A fitted model's guesses for possibly hypothetical materials.

At the ML-r2SCAN, quasi-harmonic to first order level, La2ZnGa3 intermetallic (P-3m1, #164) shows a mean linear thermal expansion coefficient at 300 K from r2SCAN of 15.1 10⁻⁶/K.